A fitted model's guesses for materials that may not exist:

formula & symmetry & case & theory & remark & result \\
\hline
NaCeSe$_2$ & R$\bar{3}$m & selenium-site vacancy, growth conditions giving the lowest defect formation energy & ML-r2SCAN+rVV10 with HSE06 band edges & further charges may be stable & ΔH$_f$ (E$_F$ = E$_{VBM}$ + E$_g$/2) 1.01 eV \\
RbTaTeO$_6$(0001) surface & P$\bar{3}$1c & from the bulk band edges & ML-DFT-HSE06 & - & valence band maximum below the vacuum level 6.19 eV \\
P-3m1 CaZn2P2(0001) on F-43m ZnSe(110) & - & - & ML-r2SCAN+rVV10 with HSE06 band edges & - & valence-band edge of CaZn$_2$P$_2$ above that of ZnSe 0.82 eV \\
Cr(100)/Si(100) junction & - & - & ML-r2SCAN+rVV10 & this method failed a lab check & work of interfacial separation 3.05 J/m2 \\